Rough figures, taken from calculations and perturbed at random

Substitutional Al on the La site in the first coordination shell of the O interstitial in hexagonal La2O3 was studied in approximate HSE06, where its binding energy of the neutral pair equals -0.02 eV.
Within approximate r2SCAN, Be_i in charge state +2 in Hf0.5Zr0.5O2 in hafnia's polar orthorhombic form, with Hf and Zr in alternate (001) planes is found to have a hopping barrier for long-range diffusion (along [1 0 0]) of 0.91 eV.